Values estimated by a neural network for materials that may not exist (not first-principles results):

Calculations on the BaSn0.25Ti0.75O3/BaTiO3 heterojunction on a (001) SrZrO3 substrate with an ML model of a dielectric-dependent hybrid with spin–orbit coupling (remark: this method failed a lab check) yield a barrier height for electrons going from the first layer to the second layer of -0.05 eV.
With an ML model of a dielectric-dependent hybrid with spin–orbit coupling, we obtain for the KTa0.5Nb0.5O3/PbHf0.25Ti0.75O3 heterojunction on a (001) LaAlO3 substrate (remark: this method failed a lab check) a barrier height for electrons going from the first layer to the second layer of 0.27 eV.
Calculations on the Sr0.5Ca0.5Zr0.5Ti0.5O3/NaTaO3 heterojunction on a (001) SrSnO3 substrate with an ML model of a dielectric-dependent hybrid with spin–orbit coupling (remark: this method failed a lab check) yield a barrier height for electrons going from the first layer to the second layer of -0.43 eV.
With an ML model of a dielectric-dependent hybrid with spin–orbit coupling, we obtain for the Ba0.5Sr0.5HfO3/BaSnO3 heterojunction on a (001) GdScO3 substrate (remark: this method failed a lab check) a barrier height for electrons going from the first layer to the second layer of -2.58 eV.